Wherever a method is named below, the value is a machine-learned estimate of what it would give, not a calculation or measurement. Some random noise has been added.

Within the ML-predicted r2SCAN approximation, the segregation energy (minimum dopant energy over interface sites minus its energy within the semiconductor) for Mg on a host lattice site at the buried interface of Na-covered Si(110) (remark: an idealized interface) takes the value about -2.4 eV.
When the Ge vacancy directly beside Sc on the Ge sublattice in SiGe, ordered as zinc blende (the real alloy is random) is treated with ML-predicted HSE06, the pair binding energy (energy of the isolated neutral defects minus that of the neutral pair) is 3.1 eV.
Within the ML-predicted HSE06 approximation, the pair stabilization energy (energy saved by combining two neutral defects into a neutral complex) for an adsorbed F atom as a nearest neighbour of an adsorbed Li atom in monolayer MoSe2 takes the value 3.1 eV.
We report the ML-predicted HSE06 pair binding energy (energy of the isolated neutral defects minus that of the neutral pair) for the 1NN complex of Ti on a host lattice site with the Cl interstitial in germanium as 1.0 eV.
Method: ML-predicted HSE06; property: neutral complex binding energy; structure: the nearest-neighbour configuration of a substitutional Be atom and F on a host lattice site in Ge (Fd-3m); value: 1.5 eV.
The impurity-modified work of separation that ML-predicted r2SCAN+rVV10 assigns to the Sn(100)/B-ended ScB2(11-21) (aluminium diboride structure) boundary decorated with S at an areal density of 3.8 nm^-2 (remark: this method has passed no lab check, and failed one on pairs that react) is 1.4 J/m2.
Density functional theory with ML-predicted r2SCAN puts the dopant segregation energy for P at a site normally held by Si at the junction of Zr5Te4 and Si(001) (remark: an idealized interface) at -2.3 eV.
